orthorhombic Cu16 S16 Sn7 Te8 W1 (Fmm2) by ML-r2SCANh => formation energy per atom -0.33 eV atom⁻¹
orthorhombic nitrosonium hexafluorophosphate ((NO)(PF₆)) (P2₁2₁2₁) by ML-r2SCAN+rVV10 => formation energy per atom -2.14 eV atom⁻¹
LaCoPt4 (Cm) by ML-r2SCAN meta-GGA => formation energy per atom -0.68 eV atom⁻¹
rhombohedral C₆H₁₈B₃Cl₆N₃Si₃ (R3c) by ML-r2SCAN+rVV10 => formation energy per atom -0.53 eV atom⁻¹
hexagonal Bi2 Co1 Ge1 O15 Si2 Sr4 (P6₃/m) by ML-r2SCAN meta-GGA => formation energy per atom -2.48 eV atom⁻¹
orthorhombic Ag1 Co2 Y6 (Immm) by ML-r2SCAN meta-GGA => formation energy per atom -0.10 eV atom⁻¹
cubic C1 In1 La1 N2 O4 Si1 (P23) by ML-r2SCAN+U => formation energy per atom -2.05 eV atom⁻¹
Rb2Pb3Cl8 (C2/m) by ML-r2SCAN+rVV10 => formation energy per atom -1.66 eV atom⁻¹